A fitted model's guesses (not calculations).

With ML-r2SCAN, we obtain for the (02-21) face of Al3Y2Si (space group R-3m) a surface formation energy of 1.32 J m-2.
Calculations on the (010) face of Hg2AuRh3Y2 (space group Cmmm) with ML-r2SCAN+rVV10 yield a surface formation energy of 1.21 J m-2.
Calculations on the (0001) surface of Rh3AuB (space group R-3m) with ML-PBEsol yield a surface formation energy of 1.46 J m-2.
Calculations on the (130) face of ZnSc2B6 (space group Pbam) with ML-r2SCAN yield a surface formation energy of 2.15 J m-2.